Predictions of a model fitted to DFT for possibly hypothetical materials (not first-principles results).

ML-DFT (r2SCAN) run on NbAg in Pm-3m finished: plasma energy ħω_p (r2SCAN) = 6.0 eV